# Surrogate-model predictions for materials that may not exist

[ML-r²SCAN+rVV10] KCu2Se2 in I4/mmm, (101) surface: surface energy = 0.5 J/m2
[ML-r²SCAN] rhombohedral CaHfAs2 in R-3m: phonon-limited resistivity at 300 K = 33 μΩ cm
[ML-r²SCAN] ZrGe2 on a N-terminated diamond(100) substrate: interface energy = 1.8 J/m²
[ML-r²SCAN] tetragonal YTeBN in P4/nmm: shear modulus = 25 GPa
[ML-HSE06 + spin-orbit coupling] interface of Al0.5625Ga0.4375As0.5Sb0.5 with In0.6875Ga0.3125As0.4375Sb0.5625, strained to InAs0.9375Sb0.0625 (110) (remark: this method failed a lab check): hole barrier from the first layer into the second = -0.3 eV
[ML-r²SCAN] monoclinic lithium dichromate in C2/c: mean linear thermal expansion at 300 K = 21 ppm/K
[ML-r²SCAN+rVV10 with HSE06 band edges] MgO(100)/KCuO2(010) heterojunction, lattice match 3: valence offset (film less substrate) = -1.0 eV
[ML-r²SCAN+rVV10] P-3m1 Hf2N2S(0001) on P-6m2 WC(10-10) (remark: this method failed a lab check): work of separation = 1.9 J/m²